Surrogate-model predictions

Within estimated HSE06, N_P + V_P complex in the -1 charge state in zinc-blende GaP is found to have a migration enthalpy of 2.69 eV.

Within ML-r2SCAN, mobile interstitial Re in the +3 charge state in hafnon, HfSiO4 is found to have a kinetic barrier to long-range diffusion of 1.25 eV.

The interstitial Cr atom carrying total charge +2 in ZrO2 (P21/c) (monoclinic) was studied in ML-r2SCAN, where its hopping barrier for long-range diffusion equals 2.72 eV.

Within ML-predicted r2SCAN, Nb substituting Y and migrating via a Y vacancy with charge -2 in bixbyite Y2O3 is found to have a kinetic barrier to long-range diffusion of 3.15 eV.

Diffusing Sn interstitials with charge +2 in hexagonal La2O3 was studied in surrogate r2SCAN, where its kinetic barrier to long-range diffusion equals 1.25 eV.

Si on the Cd site paired with a Cd vacancy in charge state -2 in CdTe (F-43m) (zinc-blende) was studied in estimated r2SCAN, where its energy barrier for diffusion (excluding formation) equals 1.65 eV.

Sb atom at an interstitial site carrying total charge +1 in rutile TiO2 was studied in ML-predicted r2SCAN, where its migration energy equals 1.09 eV.

W in interstitial configuration carrying total charge +1 in zinc-blende AlAs was studied in ML-r2SCAN, where its migration barrier equals 1.49 eV.